Estimated by a model fitted to DFT

We ran estimated HSE06 on C occupying one Te site and a single Be atom replacing Cd on neighbouring sites in zinc-blende CdTe and found that its binding energy for Be_Cd(0) + C_Te(-2) → Be_Cd–C_Te(-2) is -0.28 eV.

We ran ML-predicted HSE06 on a nearest-neighbor pair of tantalum on the zirconium site and strontium in place of one zirconium atom in monoclinic ZrO2 and found that its binding energy evaluated at mid-gap is 0.51 eV.

We ran estimated HSE06 on an interstitial K atom in the first coordination shell of Mo occupying one Ga site in beta-Ga2O3 and found that its pair binding energy (Mo_Ga(+3) + K_i(+1) → Mo_Ga–K_i(+4)) is -1.02 eV.

We ran ML-HSE06 on Br occupying one S site next to Zn at a site normally held by W in 2H-WS2 and found that its binding energy (positive if they attract) (Br_S(+1) + Zn_W(-1) → Br_S–Zn_W(0)) is 0.98 eV.